Estimates, from a fitted model

# ML-estimated χ [eV]; ML-estimated atomic volume [Å³/atom]; ML-estimated heat of formation [eV atom⁻¹]
Li0.75Zn0.5Ge1.25Ga0.5N3 = 3.24 11.2 -0.50
Cl0.8I0.2Na = 0.84 25 -2.0
GeH6CNCl3 = 2.88 14.3 -0.51
CoC2N4H8Cl2 = 3.34 10.9 -0.31
CH5N2SnCl3 = 3.41 15.4 -0.49
Au2CsP = 2.14 30 -0.40
InH5CN2Cl3 = 3.34 14.6 -0.57
SnH6CNF3 = 2.39 10.1 -1.0